{"compound": "monoclinic GaTl₇O₁₂", "space_group": "C2/c", "system": "oxygen vacancy hopping, ion charge: -2, path: the easiest", "method": "ML-r2SCAN on a learned potential's paths", "migration barrier [eV]": 0.73}
{"compound": "K2UO4", "space_group": "I4/mmm", "system": "O migration by the interstitial mechanism, path: the easiest", "method": "ML-r2SCAN on a learned potential's paths", "migration barrier [eV]": 1.40}
{"compound": "orthorhombic AuCdRbSe₂", "space_group": "Cmme", "system": "diffusion of interstitial cadmium, ion charge: 1, path: the easiest", "method": "ML-r2SCAN+rVV10 on a learned potential's paths", "migration barrier [eV]": 0.32}
{"compound": "hexagonal AlIrTi", "space_group": "P6₃/mmc", "system": "diffusion of interstitial titanium, path: the easiest", "method": "ML-r2SCAN on a learned potential's paths", "migration barrier [eV]": 0.68}